Machine-learning estimates for possibly hypothetical materials (not calculations)

According to ML-DFT-r2SCAN, Ti2ZrSeB in P4/mmm has an energy of formation of -0.84 eV/atom.
At the ML-r²SCAN+D4 level, Ti2BiTe2 in R-3m shows a bulk modulus of 33.7 GPa.